At the ML-DFT-r2SCAN level, amorphous Zn–B–O–N (42.2 at.% Zn, 6.9 at.% B, 47.9 at.% O and 3.1 at.% N) (remark: a learned potential made the glass) shows a zero-frequency dielectric constant of 11.

According to ML-DFT-r2SCAN, amorphous SnSiTe (atomic ratio Sn:Si:Te = 19:25:56) (remark: a learned potential made the glass) has a zero-frequency dielectric constant of 21.

At the ML-DFT-r2SCAN level, amorphous Si–B–O–N (25 at.% Si, 14.7 at.% B, 36.8 at.% O and 23.5 at.% N) (remark: a learned potential made the glass) shows a zero-frequency dielectric constant of 4.9.

At the ML-DFT-r2SCAN level, amorphous Ta–La–Y–Si–O (20.9 at.% Ta, 4.7 at.% La, 3.8 at.% Y, 1.9 at.% Si and 68.8 at.% O) (remark: a learned potential made the glass) shows a zero-frequency dielectric constant of 18.

At the ML-DFT-r2SCAN level, amorphous GeSbTe (atomic ratio Ge:Sb:Te = 15:29:56) (remark: a learned potential made the glass) shows a zero-frequency dielectric constant of 41.

At the ML-DFT-r2SCAN level, amorphous Y57Sc43 oxynitride with 22% N (remark: a learned potential made the glass) shows a zero-frequency dielectric constant of 21.

According to ML-DFT-r2SCAN, amorphous TiSe (atomic ratio Ti:Se = 56:44) (remark: a learned potential made the glass) has a zero-frequency dielectric constant of 18.

At the ML-DFT-r2SCAN level, amorphous Sn–Nb–In–Si–O (14 at.% Sn, 7 at.% Nb, 6.7 at.% In, 5.7 at.% Si and 66.7 at.% O) (remark: a learned potential made the glass) shows a zero-frequency dielectric constant of 14.

At the ML-DFT-r2SCAN level, amorphous Hf–Zr–La–O–N (19.9 at.% Hf, 15.2 at.% Zr, 3.9 at.% La, 30.5 at.% O and 30.5 at.% N) (remark: a learned potential made the glass) shows a zero-frequency dielectric constant of 27.

At the ML-DFT-r2SCAN level, amorphous Nb–Bi–O (19.6 at.% Nb, 12.5 at.% Bi and 67.8 at.% O) (remark: a learned potential made the glass) shows a zero-frequency dielectric constant of 28.

At the ML-DFT-r2SCAN level, amorphous YAsTeSe (atomic ratio Y:As:Te:Se = 27:21:12:40) (remark: a learned potential made the glass) shows a zero-frequency dielectric constant of 20.

According to ML-DFT-r2SCAN, amorphous W–Zr–O–N (19 at.% W, 11.7 at.% Zr, 47.1 at.% O and 22.2 at.% N) (remark: a learned potential made the glass) has a zero-frequency dielectric constant of 20.

According to ML-DFT-r2SCAN, amorphous Ti–Ba–Ge–Si–O (15.6 at.% Ti, 14.5 at.% Ba, 5.3 at.% Ge, 2.7 at.% Si and 61.8 at.% O) (remark: a learned potential made the glass) has a zero-frequency dielectric constant of 14.

According to ML-DFT-r2SCAN, amorphous Hf–Mg–Al–O (27.9 at.% Hf, 4.2 at.% Mg, 3.2 at.% Al and 64.7 at.% O) (remark: a learned potential made the glass) has a zero-frequency dielectric constant of 18.

According to ML-DFT-r2SCAN, amorphous As66Co34 oxynitride with 26% N (remark: a learned potential made the glass) has a zero-frequency dielectric constant of 12.

According to ML-DFT-r2SCAN, amorphous Ti–Sn–O (29.7 at.% Ti, 3.7 at.% Sn and 66.7 at.% O) (remark: a learned potential made the glass) has a zero-frequency dielectric constant of 29.

According to ML-DFT-r2SCAN, amorphous Ti63Fe25Zr12 oxide (remark: a learned potential made the glass) has a zero-frequency dielectric constant of 27.

According to ML-DFT-r2SCAN, amorphous Mg–Al–O–N (44.4 at.% Mg, 11.1 at.% Al, 11.1 at.% O and 33.3 at.% N) (remark: a learned potential made the glass) has a zero-frequency dielectric constant of 11.

At the ML-DFT-r2SCAN level, amorphous GeSbS (atomic ratio Ge:Sb:S = 25:23:52) (remark: a learned potential made the glass) shows a zero-frequency dielectric constant of 16.

At the ML-DFT-r2SCAN level, amorphous Sb66N30O4 at 2.441 g/cm³ (remark: a learned potential made the glass) shows a zero-frequency dielectric constant of 27.

At the ML-DFT-r2SCAN level, amorphous Si–Ga–O (20.1 at.% Si, 15.8 at.% Ga and 64 at.% O) (remark: a learned potential made the glass) shows a zero-frequency dielectric constant of 6.1.

According to ML-DFT-r2SCAN, amorphous Si–Y–B–O (21.1 at.% Si, 11.4 at.% Y, 3.2 at.% B and 64.2 at.% O) (remark: a learned potential made the glass) has a zero-frequency dielectric constant of 8.

According to ML-DFT-r2SCAN, amorphous Mo90W10 oxide (remark: a learned potential made the glass) has a zero-frequency dielectric constant of 13.

According to ML-DFT-r2SCAN, amorphous Sn–Si–O (21.3 at.% Sn, 12 at.% Si and 66.7 at.% O) (remark: a learned potential made the glass) has a zero-frequency dielectric constant of 10.